ML-r2SCAN meta-GGA predicts that BeTe(110) with a HfRh3 overlayer has an interface energy of 0.50 J/m². ML-r2SCAN meta-GGA predicts that a neutral Te vacancy in RbPdTe (P-6m2) (Te-rich) has a defect formation energy of 2.86 eV.